Machine-learning estimates for possibly hypothetical materials (not first-principles results):

The H_{i} defect in Li3TaTe4 (space group I-42m, no. 121) was studied in an ML model of the study of a defect (r2SCAN, against HSE06's band edges) (remark: further charges may be stable), where its defect formation energy at mid-gap under the most favorable growth conditions equals 1.7 eV.

Within ML-r2SCAN with HSE06 band edges, the Sn_{Lu} defect in LuTaO4 (lutetium orthotantalate) (space group I41/a, no. 88) (at the chemical potential limit most favorable to the defect) (remark: further charges may be stable) is found to have a defect formation enthalpy with the Fermi energy at midgap of 0.5 eV.

The Zn_{Si} defect in Ca2TiSnSi2O10 (space group P-1, no. 2) (at the chemical potential limit most favorable to the defect) was studied in ML-r2SCAN with HSE06 band edges (remark: further charges may be stable), where its defect formation enthalpy with the Fermi energy at midgap equals 2.4 eV.

Within ML-r2SCAN with HSE06 band edges, the Vac_{O} defect in YNb7O12 (space group P21/c, no. 14) (at the chemical potential limit most favorable to the defect) (remark: further charges may be stable) is found to have a defect formation enthalpy with the Fermi energy at midgap of 1.3 eV.

The O_{i} defect in SrTi4O9 (space group Pmmn, no. 59) (at the chemical potential limit most favorable to the defect) was studied in ML-r2SCAN with HSE06 band edges (remark: further charges may be stable), where its defect formation enthalpy with the Fermi energy at midgap equals 1.7 eV.

The Se_{Br} defect in MnSn2O2Br2 (space group C2/m, no. 12) was studied in an ML model of the study of a defect (r2SCAN+rVV10, against HSE06's band edges) (remark: further charges may be stable), where its defect formation energy at mid-gap under the most favorable growth conditions equals 0.3 eV.

Nd on Zr's site in ZrTiO4 (space group P21/c) (in the growth that favours it most) was studied in ML-r2SCAN with HSE06 band edges (remark: further charges may be stable), where its defect formation enthalpy with the Fermi energy at midgap equals 1.5 eV.

La on Sr's site in SrTe2O6 (space group Cmcm) was studied in an ML model of the study of a defect (r2SCAN, against HSE06's band edges, with one trapped carrier's self-interaction removed) (remark: further charges may be stable), where its defect formation energy at mid-gap under the most favorable growth conditions equals 0.0 eV.

Within an ML model of the study of a defect (r2SCAN, against HSE06's band edges), interstitial Os in In6Ga6GeTe26 (space group P1) (remark: further charges may be stable) is found to have a defect formation energy at mid-gap under the most favorable growth conditions of 2.8 eV.

The La_{Ca} defect in CaMoO4 (calcium molybdenum oxide) (space group I41/a, no. 88) (at the chemical potential limit most favorable to the defect) was studied in ML-r2SCAN with HSE06 band edges (remark: further charges may be stable), where its defect formation enthalpy with the Fermi energy at midgap equals -1.3 eV.

The Ho_{Te} defect in ZnMoTeO6 (space group P21212, no. 18) (at the chemical potential limit most favorable to the defect) was studied in ML-r2SCAN+rVV10 with HSE06 band edges (remark: further charges may be stable), where its defect formation enthalpy with the Fermi energy at midgap equals 1.9 eV.

The Li_{i} defect in AlTe (aluminium monotelluride) (space group P63/mmc, no. 194) was studied in an ML model of the study of a defect (r2SCAN+rVV10, against HSE06's band edges) (remark: further charges may be stable), where its defect formation energy at mid-gap under the most favorable growth conditions equals 0.4 eV.

Within ML-r2SCAN+rVV10 with HSE06 band edges, the Cu_{Sn} defect in Ca3Cr2Cu4Ni3Sn6S24 (space group P-1, no. 2) (at the chemical potential limit most favorable to the defect) (remark: further charges may be stable) is found to have a defect formation enthalpy with the Fermi energy at midgap of 0.9 eV.

Within ML-r2SCAN+rVV10 with HSE06 band edges, the Sb_{Sn} defect in BaSnS3 (space group Pnma, no. 62) (at the chemical potential limit most favorable to the defect) (remark: further charges may be stable) is found to have a defect formation enthalpy with the Fermi energy at midgap of 0.3 eV.

The P_{S} defect in ordered GeSe0.875S0.125 (space group P-1, no. 2) (at the chemical potential limit most favorable to the defect) was studied in ML-r2SCAN+rVV10 with HSE06 band edges (remark: further charges may be stable), where its defect formation enthalpy with the Fermi energy at midgap equals 0.4 eV.

Within an ML model of the study of a defect (r2SCAN, against HSE06's band edges, with one trapped carrier's self-interaction removed), Nb on W's site in DyCuW2O8 (space group P-1) (remark: further charges may be stable) is found to have a defect formation energy at mid-gap under the most favorable growth conditions of 0.1 eV.